Values estimated by a neural network for materials that may not exist (not calculations)

formula & method & remark & valence band lineup (In0.625Ga0.375As measured from GaAs0.8125P0.1875) [eV] \\
\hline
In0.625Ga0.375As/GaAs0.8125P0.1875 on GaAs(110) & ML-HSE06 + SOC & this method failed a lab check & 0.36 \\